These calculated values have been blurred a little, so none is exact.

Approximate r²SCAN with HSE06 band edges | crystalline Ni<sub>3</sub>Ti/a-HfSiO<sub>4</sub>, interfacial oxygen 2 nm⁻² (remark: a learned potential made the glass; doubtful) | Schottky barrier to the valence band | 3.3 eV
In approximate r²SCAN with HSE06 band edges, the Schottky barrier to the valence band associated with a Zr/GaAs(110) stack (remark: this method failed a lab check: a barrier's change between two contacts on one III–V crystal; this method failed a lab check: a barrier's change between two nitrides or other such compounds on Si or Ge) is 0.8 eV.
As for a-Sc<sub>0.9</sub>Ga<sub>0.1</sub>O<sub>1.5</sub> in contact with GaN (remark: a learned potential made the glass), the hole barrier height with approximate r²SCAN with hybrid band edges comes out at about 0.6 eV.
Density functional theory with approximate r²SCAN+rVV10 with HSE06 band edges puts the Schottky barrier to the valence band for Pnnm CrB4(001) on Fm-3m PbS(110) (remark: this method failed a lab check: a barrier's change between two metals on one substrate) at 0.8 eV.
For crystalline Ta<sub>3</sub>WC<sub>4</sub>/a-ZrO<sub>2</sub>, interfacial oxygen 4.5 nm⁻² (remark: a learned potential made the glass; doubtful), the Schottky barrier to the valence band at the approximate r²SCAN with HSE06 band edges level of theory is about 3.0 eV.
For a NiAl/GaN(0001) stack (remark: this method failed its lab check), the Schottky barrier to the valence band expected from approximate r²SCAN with HSE06 band edges is 2.9 eV.
Note on a CoSi/Ga<sub>2</sub>AsP(001) stack (remark: this method failed a lab check: a barrier's change between two contacts on one III–V crystal; this method failed a lab check: a barrier's change between two nitrides or other such compounds on Si or Ge): Schottky barrier to the valence band with approximate r²SCAN with HSE06 band edges is about 1.2 eV.
According to approximate r²SCAN with HSE06 band edges, the Schottky barrier to the valence band for a WC/β-Ga<sub>2</sub>O<sub>3</sub>(-201) stack (remark: this method failed its lab check) equals about 3.88 eV.
We report the approximate r²SCAN+rVV10 with HSE06 band edges Schottky barrier to the valence band for the Ru(10-11)/1L-WSSe (Se side down) contact (remark: this method failed a lab check: a barrier's change between two contacts, against spectra) as about 0.95 eV.
